Estimated by a model fitted to DFT

ZnSb2O6 (100) [P4_2/mnm]/RuSi (100) [P2_13] interface by ML-predicted r2SCAN+rVV10 => work of separation W_sep 2.75 J/m^2
Au (100) [Fm-3m]/La2O3 (0001) [P-3m1] interface by ML-predicted r2SCAN+rVV10 (remark: this method failed a lab check: work of separation) => work of separation W_sep 0.82 J/m^2